Surrogate-model predictions

Q: What does estimated r2SCAN+rVV10 give for an I41md TaP(101)/Pm-3m YPd3(111) junction?
A: The work of separation is 2.96 J/m².

Q: What does estimated r2SCAN+rVV10 give for an I41/amd WB(001)/Pca21 ZrO2(100) junction (remark: this method failed a lab check: work of separation)?
A: The work of separation is 1.67 J/m².

Q: What does estimated r2SCAN+rVV10 give for a Pm-3m LaPd3(100)/Fm-3m RbI(100) junction (remark: this method failed a lab check: work of separation)?
A: The work of separation is 0.63 J/m².

Q: What does estimated r2SCAN+rVV10 give for a Pm-3n Mo3Ga(111)/P-3m1 Pd3P2S8(0001) junction (remark: this method failed a lab check: work of separation)?
A: The work of separation is 2.97 J/m².

Q: What does estimated r2SCAN+rVV10 give for a Pm-3n Cr3Si(110)/P4/mmm TaRu(101) junction?
A: The work of separation is 5.39 J/m².

Task: estimate the estimated r2SCAN+rVV10 result for a P63/mcm Y5Si3(10-10)/Pm-3m YAg(110) junction.
Answer: work of separation 2.43 J/m²

Task: estimate the estimated r2SCAN+rVV10 result for a F-43m InSb(100)/Pnnm CaBr2(010) junction.
Answer: work of separation 0.23 J/m²

Q: What does estimated r2SCAN+rVV10 give for Pm-3m FeRh(100) on Pnma BiCuS2(001) (remark: this method failed a lab check: work of separation)?
A: The work of separation is 2.88 J/m².

Q: What does estimated r2SCAN+rVV10 give for Fm-3m PaAs(100) on I4/mcm Fe2B(101)?
A: The work of separation is 3.42 J/m².

Task: estimate the estimated r2SCAN+rVV10 result for a P-62m TaN(10-11)/Fd-3m Si(100) junction (remark: this method failed a lab check: work of separation).
Answer: work of separation 2.53 J/m²

Q: What does estimated r2SCAN+rVV10 give for Al(001) deposited on HfO2(001) (baddeleyite structure) (remark: this method failed a lab check: a work of adhesion's change between two substrates)?
A: The work of separation is 1.28 J/m².

Task: estimate the estimated r2SCAN+rVV10 result for a Cmcm VB(111)/P-62m Pd2Si(10-10) junction.
Answer: work of separation 3.45 J/m²